Zr3Au on SiGe(001) / ML-r2SCAN with HSE06 band edges (remark: this method failed a lab check) / barrier height ΦBn 0.42 eV
VAu2/ZnTe (001) / ML-r2SCAN with HSE06 band edges (remark: this method failed a lab check) / barrier height ΦBn 1.29 eV
Fe/4H-SiC (0001) / ML-r2SCAN with HSE06 band edges (remark: this method failed a lab check) / barrier height ΦBn 1.37 eV
Zr2Ga/c-BN (110) / ML-r2SCAN with HSE06 band edges (remark: this method failed a lab check) / barrier height ΦBn 3.21 eV
Ni2P/Si (110) / ML-r2SCAN with HSE06 band edges (remark: this method failed a lab check) / barrier height ΦBn 0.55 eV
NbO/Ga2AsP (110) / ML-r2SCAN with HSE06 band edges (remark: this method failed a lab check) / barrier height ΦBn 1.09 eV
VRh on CdSe(0001) / ML-r2SCAN with HSE06 band edges (remark: this method failed a lab check) / barrier height ΦBn -0.27 eV
ScNi on 6H-SiC(000-1) / ML-r2SCAN with HSE06 band edges (remark: this method failed a lab check) / barrier height ΦBn 1.09 eV
Gd3Si5/β-Ga2O3 (-201) / ML-r2SCAN with HSE06 band edges (remark: this method failed a lab check; 4f levels left out) / barrier height ΦBn -0.28 eV
TaPt3/GaAs (110) / ML-r2SCAN with HSE06 band edges (remark: this method failed a lab check) / barrier height ΦBn 0.58 eV
NbH2/AlGaAs2 (001) / ML-r2SCAN with HSE06 band edges (remark: this method failed a lab check) / barrier height ΦBn 0.83 eV
Ti2Ga3 on c-BN(001) / ML-r2SCAN with HSE06 band edges (remark: this method failed a lab check) / barrier height ΦBn 3.05 eV
PtBi2 on H-terminated diamond(001) / ML-r2SCAN with HSE06 band edges (remark: this method failed a lab check) / barrier height ΦBn 4.90 eV
Ti2Ga/Si (100) / ML-r2SCAN with HSE06 band edges (remark: this method failed a lab check) / barrier height ΦBn 0.30 eV
RhTe2/AlP (110) / ML-r2SCAN with HSE06 band edges (remark: this method failed a lab check) / barrier height ΦBn 0.92 eV
TaPt2 on N-terminated diamond(110) / ML-r2SCAN with HSE06 band edges (remark: this method failed a lab check) / barrier height ΦBn 2.55 eV
ZrNi/diamond (111) / ML-r2SCAN with HSE06 band edges (remark: this method failed a lab check) / barrier height ΦBn 4.10 eV
Au3Cu/H-terminated diamond (100) / ML-r2SCAN with HSE06 band edges (remark: this method failed a lab check) / barrier height ΦBn 4.91 eV
Ta5Si3/ZnO (0001) / ML-r2SCAN with HSE06 band edges (remark: this method failed a lab check) / barrier height ΦBn -0.62 eV
Ti5Sn3 on GaN(10-10) / ML-r2SCAN with HSE06 band edges (remark: this method failed a lab check) / barrier height ΦBn 0.59 eV
TiSe/ZnO (0001) / ML-r2SCAN with HSE06 band edges (remark: this method failed a lab check) / barrier height ΦBn -0.74 eV
Ti5Si3/GaN (000-1) / ML-r2SCAN with HSE06 band edges (remark: this method failed a lab check) / barrier height ΦBn 0.80 eV
ZrNi2Si2/ZnO (10-10) / ML-r2SCAN with HSE06 band edges (remark: this method failed a lab check) / barrier height ΦBn -0.26 eV
NiB on Si(110), with segregated Be / ML-r2SCAN with HSE06 band edges (remark: this method failed a lab check) / barrier height ΦBn 0.56 eV